## double-layer In2Se5
ML-r2SCAN+rVV10 results
remark: this method failed a lab check
W_sep: 0.317 J m-2

## trigonal MgI2(0001)/tetragonal AgAlSe2(101)
ML-r2SCAN+rVV10 with HSE06 band edges results
band offset VBM(MgI2) − VBM(AgAlSe2): -0.73 eV

## glassy Fe-Zr-W-P (30 at.% Zr, 12 at.% W and 11 at.% P, balance Fe)
ML-r2SCAN results
remark: a learned potential made the glass
formation energy E_f: -0.12 eV/atom

## (02-21) Pt11Mo6Ca6 surface (No. 166)
ML-r2SCAN results
surface formation energy: 1.62 J m-2

## Si3Sc (No. 115), Si vacancy (V_{Si}) diffusion, path: the easiest
ML-r2SCAN on a learned potential's paths results
migration energy: 0.39 eV

## orthorhombic TlAgTe(001)/high-temperature hexagonal BaAl2O4(0001)
ML-r2SCAN+rVV10 with HSE06 band edges results
band offset VBM(TlAgTe) − VBM(BaAl2O4): 3.05 eV

## SrPtCuGa5 (Imm2), (130) surface
ML-RPBE results
RPBE adsorption energy of Cl: -1.42 eV

## TaSe2/monolayer SnS2
ML-r2SCAN+rVV10 results
work of separation without relaxation: 0.24 J m-2

## CoAl(110) on Nb2O5(110) (B-type pentoxide structure)
ML-r2SCAN+rVV10 with HSE06 band edges results
n-SBH: 0.72 eV

## TiN(001) on CaMoO4(001) (scheelite structure)
ML-r2SCAN+rVV10 with HSE06 band edges results
n-SBH: 0.34 eV

## (311) full-Heusler AlCrCo2 surface
ML-r2SCAN results
work function Φ: 4.18 eV

## Al0.9Ca0.1O1.45 deposited on Ge
ML-r2SCAN with hybrid band edges results
remark: a learned potential made the glass; this method failed a lab check
band offset CBM(Al0.9Ca0.1O1.45) − CBM(Ge): 2.81 eV

## ScAl3 contact on Si(001), with interfacial Sb
ML-r2SCAN with HSE06 band edges results
remark: this method failed a lab check
n-SBH: 0.17 eV

## YLiCl4 (No. 88), temperature: 300
ML-r2SCAN results
average LTC at room temperature excluding isotope scattering, from r2SCAN Boltzmann transport calculations: 1.73 W m-1 K-1

## SrHfO3/LaAl0.25In0.75O3 on a (001) SrTiO3 substrate
an ML model of a dielectric-dependent hybrid+SOC results
remark: this method failed a lab check
band offset CBM(LaAl0.25In0.75O3) − CBM(SrHfO3): -0.29 eV

## Co4MnTi3 (No. 166)
ML-r2SCAN results
bulk modulus: 170 GPa

## In2GeI8 (C2/m)
ML-r2SCAN+rVV10 results
valence-band hole effective mass: 1.61 m0

## MoSi2O6 (C2/c), interstitial H
ML-DD-RSH-CAM results
remark: further charges may be stable
(+/0) CTL above the VBM: 2.61 eV

## TaNaO2 (No. 187)
ML-r2SCAN results
valence-band hole effective mass: 0.61 m0

## Se-As-Ge-Si glass (31 at.% As, 15 at.% Ge and 10 at.% Si, balance Se)
ML-r2SCAN+D3 results
remark: a learned potential made the glass
energy of formation: -0.12 eV/atom

## BiYRb2S4 (No. 10)
ML-r2SCAN+rVV10 results
remark: without LO-TO splitting
maximum zone-center phonon frequency (no LO-TO splitting): 276 1/cm

## P63/mmc Ta2GaC(0001) on P-6m2 InSe(0001)
ML-r2SCAN+rVV10 with HSE06 band edges results
remark: this method failed a lab check
n-SBH: 0.63 eV

## YAlSiON glass (20.3 at.% Y, 15.5 at.% Al, 7.3 at.% Si, 34.1 at.% O and 22.8 at.% N)
ML-r2SCAN with HSE06's shift results
remark: a learned potential made the glass; this method failed a lab check
estimated Tauc bandgap E_g: 4.09 eV

## Rb2MgCl4 (I4/mmm)
ML-r2SCAN+rVV10 results
valence-band hole effective mass: 3.4 m0